These calculated values have been blurred a little, so none is exact

4H-SiC (space group P63mc), N at a site normally held by C and N occupying one C site on neighbouring sites by approximate HSE06 -> neutral binding energy 0.5 eV
α-Al2O3, Ge_Al substitutional defect adjacent to substitutional C on the Al site by approximate HSE06 (remark: C_Al–Ge_Al(-6) has rearranged away from the named sites; some electrons of C_Al–Ge_Al(-6) may be the host's own; C_Al–Ge_Al(-6) may not be converged; the host may rearrange around C_Al(-3); some electrons of Ge_Al(-3) may be the host's own) -> complex binding energy for total charge -6 1.45 eV
monoclinic HfO2, Lu_Hf-Sn_Hf pair by approximate HSE06 -> binding energy (attraction positive) for Lu_Hf(+1) + Sn_Hf(0) → Lu_Hf–Sn_Hf(+1) 0.09 eV
bixbyite Sc2O3, F atom occupying an O site next to a H atom at an interstitial site by approximate HSE06 -> binding energy associated with F_O(-1) + H_i(-1) → F_O–H_i(-2) 0.15 eV
α-quartz SiO2 (space group P3221), complex of phosphorus on the silicon site and an extra, interstitial hydrogen atom by approximate HSE06 -> association energy for P_Si(+1) + H_i(-1) → P_Si–H_i(0) 2.07 eV
wurtzite GaN, vacancy left by a missing N atom directly beside Ge substituting for Ga by approximate HSE06 -> neutral binding energy 1.26 eV
cubic BN, O on N's site next to O on N's site by approximate HSE06 -> binding energy (Fermi level at the valence band's top) -0.71 eV
diamond, vacant C site beside substitutional N on the C sublattice by approximate HSE06 -> fixed-charge binding energy for N_C(0) + v_C(-1) → N_C–v_C(-1) 4.63 eV
wurtzite AlN, nearest-neighbor pair of a Zn_Al substitution and Ca at an Al site by approximate HSE06 -> neutral complex dissociation energy 0.36 eV
β-Ga2O3 (space group C2/m), Si on Ga's site next to Zn on Ga's site by approximate HSE06 -> binding energy (attraction positive) for Si_Ga(+1) + Zn_Ga(0) → Si_Ga–Zn_Ga(+1) 0.37 eV
wurtzite ZnO (space group P63mc), vacancy of O next to a vacancy of O by approximate HSE06 -> energy gain upon v_O(0) + v_O(+2) → v_O–v_O(+2) 0.64 eV
diamond cubic Si, complex of a C atom occupying a Si site and a C atom occupying a Si site by approximate HSE06 -> binding energy of the pair in charge state -1 -0.72 eV